Estimated by a model fitted to DFT

m-ZrO2, Ba on Zr's site next to N on O's site; ML-predicted HSE06; binding energy of the +2 complex: 2.72 eV